- triclinic Lu2Sc2CdAs4Se in P-1, Cd–Sc antisite pair, charge: 0: ML-r2SCAN+rVV10 E_f (close antisite pair) 1.51 eV
- orthorhombic BaNi in Cmcm, Ba–Ni antisite pair, charge: 0: ML-r²SCAN E_f (close antisite pair) 3.64 eV
- orthorhombic BaAl6 in Cmcm, Al–Ba antisite pair, charge: 0: ML-r²SCAN E_f (close antisite pair) 2.95 eV
- tetragonal ThTiO4 in I4_1/a, Ti–Th antisite pair, charge: 0: ML-r²SCAN E_f (close antisite pair) 3.42 eV
- monoclinic Fe3Ge4 in C2/m, Fe–Ge antisite pair, charge: 0: ML-r²SCAN E_f (close antisite pair) 1.71 eV
- monoclinic TaNbCo2Sn2 in Pm, Sn–Nb antisite pair, charge: 0: ML-r²SCAN E_f (close antisite pair) 2.40 eV
- BaMgF4 in Cmcm, Mg and Ba on each other's sites, charge: 0: ML-r2SCAN+rVV10 E_f (close antisite pair) 2.88 eV
- tetragonal Cu4SiP8 in I4_1/a, Cu–Si antisite pair, charge: 0: ML-r²SCAN E_f (close antisite pair) 2.60 eV
- tetragonal Au7Pd9 in I4/mmm, Au–Pd antisite pair, charge: 0: ML-r²SCAN E_f (close antisite pair) 0.05 eV
- hexagonal Gd3NiAlS7 in P6_3, Al–Ni antisite pair, charge: 0: ML-r²SCAN E_f (close antisite pair) 1.36 eV
- tetragonal TiMo2B2 in P4/mbm, Mo–Ti antisite pair, charge: 0: ML-r²SCAN E_f (close antisite pair) 0.36 eV
- HfCu4In in F-43m, In and Hf on each other's sites, charge: 0: ML-r²SCAN E_f (close antisite pair) 0.92 eV
- monoclinic Ba3LaPd4 in P2_1/m, Pd–Ba antisite pair, charge: 0: ML-r²SCAN E_f (close antisite pair) 3.16 eV
- monoclinic InSb3O6 in P2_1/c, In–Sb antisite pair, charge: 0: ML-r²SCAN E_f (close antisite pair) 1.44 eV
- cubic Zr3Ni4Bi4 in P-43m, Bi–Zr antisite pair, charge: 0: ML-r2SCAN+rVV10 E_f (close antisite pair) 3.67 eV
- trigonal Yb3Te2S in P-3m1, Yb–Te antisite pair, charge: 0: ML-r2SCAN+rVV10 E_f (close antisite pair) 6.33 eV